Learned estimates of DFT results (not simulated directly)

cubic AlGa₇P₈ (space group F4̄3m, no. 216), Al_Ga + Ga_Al antisite pair, charge: 0 / ML-r2SCAN+rVV10 / energy to exchange two nearby atoms -0.03 eV
amorphous S₄₆Ge₃₀Se₂₄ / ML-r2SCAN with HSE06's shift (remark: a learned potential made the glass; this method failed a lab check) / estimated Tauc gap 2.06 eV